| formula | symmetry | method | ΔE to next VB (same spin) [eV] |
|---|---|---|---|
| GdLi3Br3Cl3 | R3 | ML-r²SCAN+rVV10 | 0.048 |
| Li2LaNpS4 | P2/m | ML-r²SCAN+rVV10 | 0.126 |
| cobalt(II) orthovanadate (Co3V2O8) | Cmce | ML-r²SCAN+U | 0.007 |
| BaPuF6 | R-3 | ML-DFT-r2SCAN | 0.016 |